Estimated by a model fitted to DFT

surrogate HSE06 predicts that a F–C defect pair (F_O–C_i) in ferroelectric orthorhombic HfO2 has a binding energy (positive if they attract) (F_O(+1) + C_i(+2) → F_O–C_i(+3)) of -0.13 eV.